# Neural-network predictions for known or invented materials (not calculations)

Calculations on the In0.4375Ga0.5625As0.125P0.875/ZnSe heterojunction, strained to Si (001) with ML-HSE06 + spin-orbit coupling (remark: this method failed a lab check) yield a valence-band offset (In0.4375Ga0.5625As0.125P0.875 minus ZnSe) of 0.5 eV. With ML-r2SCAN+rVV10, we obtain for CdNa2CsCl5 (I4/mcm) a predicted E_gap of 4.0 eV. With ML-r2SCAN meta-GGA, we obtain for the (100) surface of Rb2GeSe3 (Cmc21) an adsorption energy of CO calculated with the r²SCAN functional of -0.2 eV. Calculations on amorphous Sn36In33Ge31 oxide with ML-r2SCAN+rVV10 (remark: a learned potential made the glass) yield a volumetric mass density of 6.0 g/cm3.